These calculated values have been blurred a little, so none is exact

When a Zr–Zn defect pair (Zr$_\text{Al}$–Zn$_\text{Al}$) in sapphire (Al$_2$O$_3$) is calculated with approximate HSE, the (+/0) defect level above the top of the valence band is 0.53 eV.
When a vacancy–Zr defect pair (V$_\text{La}$–Zr$_\text{La}$) in hexagonal La$_2$O$_3$ (P$\bar{3}$m1, No. 164) is calculated with approximate HSE (remark: the host may rearrange around Zr_La–v_La(+1); the host may rearrange around Zr_La–v_La(0)), the (+/0) defect level above the top of the valence band is 0.59 eV.